Machine-learning estimates, not calculations

- α-Al2O3, F_O-In_Al complex: ML-HSE06 binding energy associated with F_O(-1) + In_Al(-2) → F_O–In_Al(-3) 2.14 eV
- polar orthorhombic HfO2, Ta at a site normally held by Hf adjacent to the Fe_Hf substitutional defect: ML-predicted HSE06 binding energy evaluated at the conduction band's bottom -1.1 eV
- 3C-SiC (F-43m), Pd on Si's site next to interstitial H: estimated HSE06 (remark: shallow levels aren't counted) transition level above valence band (0/-1) 1.2 eV
- silicon, single Au atom replacing Si with a single Pd atom replacing Si as its nearest neighbour: ML-HSE06 (remark: shallow levels aren't counted) +1/0 level below the conduction band minimum 0.81 eV
- w-AlN, pair made of a vacancy on the Al sublattice and vanadium in an interstitial position: ML-predicted hybrid DFT (HSE06) binding energy E$_b$ (isolated defects minus complex) for (V$_{\mathrm{Al}}$–vanadium$_{\mathrm{i}}$)$^{+}$ from V$_{\mathrm{Al}}^{-}$ + vanadium$_{\mathrm{i}}^{2+}$ 4.98 eV
- HfZrO4 (Pc), first-neighbour pair formed by an extra O atom between lattice sites and interstitial Fe, an ordered alloy: ML-estimated HSE06 (remark: shallow levels aren't counted) +1/0 level, VBM-referenced 2.16 eV